Mg$_{11}$Cr$_{12}$O$_{48}$ (magnesium chromium oxide) (C2/m, #12); ML-r²SCAN+U; ΔH$_f$ -2.1 eV per atom